Output of a DFT surrogate.

With ML-r2SCAN+rVV10, we obtain for Ga3HBr6Cl2 [Amm2] an effective mass of holes in the c direction of 6.7 m_0.